Machine-learning estimates, not calculations

Fm-3m Au(100) on Fm-3m AgBr(111)
functional: estimated r2SCAN+rVV10
remark: this method failed a lab check: work of separation
work of separation: 1.1 J/m²

P21/c Pd7Se2(100) on P21/m V2O5(001)
functional: estimated r2SCAN+rVV10
remark: this method failed a lab check: work of separation
work of separation: 0.7 J/m²

Fm-3m PaN(111) on P-1 In4Sn3O12(01-1)
functional: estimated r2SCAN+rVV10
remark: this method failed a lab check: work of separation
work of separation: 6.8 J/m²

matlockite-type PbBrF(001) covered by D0a TaNi$_3$(001)
functional: estimated r2SCAN+rVV10
remark: this method failed a lab check: work of separation
work of separation: 0.7 J/m²

R-3m Ba3Nb2O8(0001) on P21/c SrBiO3(011)
functional: estimated r2SCAN+rVV10
work of separation: 1.1 J/m²

chalcopyrite MgGeP$_2$(101) covered by orthorhombic VB(010)
functional: estimated r2SCAN+rVV10
remark: this method failed a lab check: work of separation
work of separation: 2.9 J/m²

cubic InP(110) covered by cubic ZnFe$_2$O$_4$(110)
functional: estimated r2SCAN+rVV10
work of separation: 1.2 J/m²

hexagonal AuSn(10$\bar{1}$0) covered by trigonal Co$_2$AlSi$_2$(0001)
functional: estimated r2SCAN+rVV10
work of separation: 1.8 J/m²

Sc(0001) on Ni2B(112) (CuAl2 structure)
functional: estimated r2SCAN+rVV10
remark: this method has passed no lab check, and failed one on pairs that react
work of separation: 4.3 J/m²

Rh(001)/rhombohedral perovskite-type LaAlO$_3$(10$\bar{1}$4)
functional: estimated r2SCAN+rVV10
remark: this method failed a lab check: a work of adhesion's change between two substrates
work of separation: 1.7 J/m²

cubic Xe(111) covered by cubic GaSb(110)
functional: estimated r2SCAN+rVV10
work of separation: 0.2 J/m²

pyrite-type RuSe$_2$(100) covered by B2 TiRe(100)
functional: estimated r2SCAN+rVV10
remark: this method failed a lab check: work of separation
work of separation: 3.1 J/m²

P63/mcm Zr5Al3C(10-10) on Fd-3m Si(100)
functional: estimated r2SCAN+rVV10
remark: this method failed a lab check: work of separation
work of separation: 2.8 J/m²

rhombohedral MoB$_2$(10$\bar{1}$4) covered by cubic ScPt$_3$(100)
functional: estimated r2SCAN+rVV10
work of separation: 3.6 J/m²

cubic Cs$_2$TeBr$_6$(111) covered by hexagonal Zr$_3$Al$_3$C$_5$(0001)
functional: estimated r2SCAN+rVV10
remark: this method failed a lab check: work of separation
work of separation: 1.4 J/m²

P63/mmc RhTe(10-10) on Pnma CoB(210)
functional: estimated r2SCAN+rVV10
work of separation: 1.7 J/m²

cubic SrO(100) covered by cubic PdCu$_3$(111)
functional: estimated r2SCAN+rVV10
remark: this method failed a lab check: work of separation
work of separation: 0.9 J/m²

PbTe(110) (Fm-3m) on a Cu2ZnGeS4(110) (I-42m) substrate
functional: estimated r2SCAN+rVV10
work of separation: 0.5 J/m²

cubic TiIr$_3$(110) covered by tetragonal MnPd(110)
functional: estimated r2SCAN+rVV10
work of separation: 4.2 J/m²

rhombohedral La$_4$Ti$_3$O$_{12}$(01$\bar{1}$2) covered by rhombohedral CaCN$_2$(01$\bar{1}$2)
functional: estimated r2SCAN+rVV10
work of separation: 0.8 J/m²

trigonal Pr$_2$O$_2$S(01$\bar{1}$1) covered by hexagonal Re(0001)
functional: estimated r2SCAN+rVV10
remark: this method failed a lab check: work of separation
work of separation: 1.5 J/m²

fcc Co(111) covered by hexagonal ZrNi$_3$(0001)
functional: estimated r2SCAN+rVV10
work of separation: 4.1 J/m²

tetragonal CaO$_2$(001) covered by tetragonal WSi$_2$(001)
functional: estimated r2SCAN+rVV10
remark: this method failed a lab check: work of separation
work of separation: 5 J/m²

rhombohedral Ca$_2$PI(0001) covered by cubic RuAl(111)
functional: estimated r2SCAN+rVV10
remark: this method failed a lab check: work of separation
work of separation: 0.9 J/m²

tetragonal TiGa$_3$(112) covered by hexagonal Nb$_3$Se$_4$(10$\bar{1}$0)
functional: estimated r2SCAN+rVV10
work of separation: 1.6 J/m²

tetragonal InGaAs$_2$(100) [zincblende (110)] covered by β-W(110)
functional: estimated r2SCAN+rVV10
remark: this method failed a lab check: work of separation
work of separation: 2.9 J/m²

orthorhombic SrSn(001) covered by orthorhombic Ru$_5$Si$_3$(100)
functional: estimated r2SCAN+rVV10
work of separation: 2.3 J/m²

trigonal CaMg$_2$N$_2$(0001) covered by NaCl-type ThGe(100)
functional: estimated r2SCAN+rVV10
remark: this method failed a lab check: work of separation
work of separation: 1.3 J/m²

I4/mcm Mo2B(101) on R-3m Sr3V2O8(01-12)
functional: estimated r2SCAN+rVV10
remark: this method failed a lab check: work of separation
work of separation: 1.5 J/m²

tetragonal Nb$_{21}$S$_8$(100) covered by hexagonal TiSe(10$\bar{1}$0)
functional: estimated r2SCAN+rVV10
work of separation: 1.9 J/m²

P63/mmc Ti2AlN(0001) on Fm-3m PrH2(111)
functional: estimated r2SCAN+rVV10
work of separation: 2.4 J/m²

WC-type ZrTe(10$\bar{1}$1) covered by oP$_{10}$-CrB$_4$(100)
functional: estimated r2SCAN+rVV10
work of separation: 3.7 J/m²